Estimates, from a fitted model

# ML-estimated a-axis length [Å]; ML-estimated bulk modulus [gigapascals]; ML-estimated formation enthalpy [eV/atom]; ML-estimated tensile modulus [GPa]
Si0.75Al0.25 [Fm-3m]: 6.63 89 0.09 110
NbGdMg2O6 [I4/m]: 5.711 149 -3.24 200
PtNbGa [P63/mmc]: 4.975 186 -0.62 200
RuGe0.75Sb0.25 [P6/mmm]: 5.864 178 -0.30 200
CrTiMnAl [F-43m]: 6.029 134 -0.27 210
PrFe0.48Ru0.52AsO [P4/nmm]: 4.018 103 -1.94 130
Mo3Sb6.01Te0.99 [Im-3m]: 9.95 111 -0.15 150
Ho3Sr3Si2SbO14 [P321]: 8.71 116 -3.33 130
K3SmPb3Sb12O12I [P6322]: 8.12 37.1 -1.26 45
YNaSe2 [R-3m]: 4.100 40.9 -1.95 65
Bi4Fe3CeO12 [R32]: 6.92 100 -1.78 110
Si0.9P0.1 [P63/mmc]: 7.47 86 -0.09 150
Ce0.52Gd0.48 [R-3m]: 3.851 28.8 -0.08 43
CuBF5 [P4/n]: 6.88 23.6 -2.53 44
PdCe4Sb [F-43m]: 9.67 47.4 -0.78 53
ErMn2Al4 [I4/mmm]: 8.38 103 -0.38 170